According to ML-r2SCAN+rVV10, tetragonal Pd$_4$S(110) on top of cubic Si(110), coincidence cell 2 (remark: this method failed a lab check) has an ideal work of separation of 3.88 J/m2.
According to ML-r2SCAN+rVV10, monoclinic Ba$_3$As$_{14}$(010) on top of cubic SrZrO$_3$(110) (remark: this method failed a lab check) has an ideal work of separation of 0.77 J/m2.
At the ML-r2SCAN+rVV10 level, monoclinic Ag$_2$SiS$_3$(001) on top of hexagonal CaIn$_2$P$_2$(0001) (remark: this method failed a lab check) shows an ideal work of separation of 1.11 J/m2.
At the ML-r2SCAN+rVV10 level, monoclinic Nb$_6$C$_5$(021) on top of rhombohedral Ba$_3$Nb$_2$O$_8$(0001) (remark: this method failed a lab check) shows an ideal work of separation of 1.23 J/m2.
At the ML-r2SCAN+rVV10 level, C15 ZrW$_2$(111) on top of fcc Au(111) (remark: this method failed a lab check) shows an ideal work of separation of 4.29 J/m2.
According to ML-r2SCAN+rVV10, Pm-3m ThRh3(111) on Pnma CaMnO3(100) (remark: this method failed a lab check) has an ideal work of separation of 3.07 J/m2.
At the ML-r2SCAN+rVV10 level, P42/mnm TiO2(110) on P42/mcm AgTaF6(102) (remark: this method failed a lab check) shows an ideal work of separation of 0.89 J/m2.
At the ML-r2SCAN+rVV10 level, tetragonal MoSi$_2$(001) on top of tetragonal BaMoO$_4$(001) (remark: this method failed a lab check) shows an ideal work of separation of 1.07 J/m2.
According to ML-r2SCAN+rVV10, tetragonal WB(001) on top of monoclinic TaSb$_2$(20-1) (remark: this method failed a lab check) has an ideal work of separation of 1.96 J/m2.
According to ML-r2SCAN+rVV10, rhombohedral NaLuS$_2$(0001) on top of bcc Na(100) (remark: this method failed a lab check) has an ideal work of separation of 0.61 J/m2.
According to ML-r2SCAN+rVV10, F-43m BN(110) on Pm-3m CoAl(110) (remark: this method failed a lab check) has an ideal work of separation of 2.14 J/m2.
At the ML-r2SCAN+rVV10 level, hexagonal TaS$_2$(0001) on top of hexagonal CdSe(0001)B, coincidence cell 2 (remark: this method failed a lab check) shows an ideal work of separation of 0.38 J/m2.
At the ML-r2SCAN+rVV10 level, monoclinic Ba$_3$As$_{14}$(011) on top of rhombohedral Bi$_4$Se$_3$(0001) (remark: this method failed a lab check) shows an ideal work of separation of 0.22 J/m2.
At the ML-r2SCAN+rVV10 level, rutile RuO$_2$(110) on top of cubic NaF(100) (remark: this method failed a lab check) shows an ideal work of separation of 0.55 J/m2.
According to ML-r2SCAN+rVV10, Fm-3m SnF3(100) on R-3m Sr2NBr(0001), fit 2 (remark: this method failed a lab check) has an ideal work of separation of 0.45 J/m2.
At the ML-r2SCAN+rVV10 level, rutile RuO$_2$(100) on top of tetragonal Zr$_3$Ge(110) (remark: this method failed a lab check) shows an ideal work of separation of 6.44 J/m2.